Surrogate-model predictions

ML-r²SCAN+rVV10 run on Cmcm InI(001) on P-3m1 HfS2(0001) finished: work of separation = 0.27 J/m²
ML-r²SCAN+rVV10 run on R-3m RbErO2(0001) on R-3 CaPtF6(01-12) finished: work of separation = 0.9 J/m²
ML-r²SCAN+rVV10 run on LiTl (111) covered by V6Si5 (110) finished: work of separation = 1.82 J/m²
ML-r²SCAN+rVV10 run on Hf2Si (001) covered by Rh (100) finished: work of separation = 5.87 J/m²
ML-r²SCAN+rVV10 run on Ir2Si (010) covered by Hf5Si3 (10-10) finished: work of separation = 5.28 J/m²
ML-r²SCAN+rVV10 run on Ti (0001)/BeO (11−20) stack (remark: this method failed a lab check: a work of adhesion's change between two substrates) finished: work of separation = 1.91 J/m²
ML-r²SCAN+rVV10 run on AlP (111)A covered by GaAs (111)B finished: work of separation = 2.64 J/m²
ML-r²SCAN+rVV10 run on SrIn2P2 (0001) covered by HfIr3 (111) (remark: this method failed a lab check: work of separation) finished: work of separation = 2.7 J/m²
ML-r²SCAN+rVV10 run on Cmcm TaB(010) on I4/mcm Ta2B(001) finished: work of separation = 5.54 J/m²
ML-r²SCAN+rVV10 run on CaSe (100) covered by WN (0001) (remark: this method failed a lab check: work of separation) finished: work of separation = 1.25 J/m²
ML-r²SCAN+rVV10 run on SnO2 (100) covered by Pb (100) (remark: this method failed a lab check: work of separation) finished: work of separation = 0.62 J/m²
ML-r²SCAN+rVV10 run on Pt3Sn(111) on ReB2(11−20) (rhenium diboride structure) (remark: this method has passed no lab check, and failed one on pairs that react) finished: work of separation = 3.91 J/m²
ML-r²SCAN+rVV10 run on Fm-3m Rh(110) on Fd-3m Si(111) (remark: this method failed a lab check: work of separation) finished: work of separation = 5.09 J/m²
ML-r²SCAN+rVV10 run on CuCl (110) covered by α-W (100) (remark: this method failed a lab check: work of separation) finished: work of separation = 2.53 J/m²
ML-r²SCAN+rVV10 run on TiIr3 (110) covered by NiSi2 (110) finished: work of separation = 4.85 J/m²
ML-r²SCAN+rVV10 run on NdSF (001) covered by LaSe (100) (remark: this method failed a lab check: work of separation) finished: work of separation = 1.11 J/m²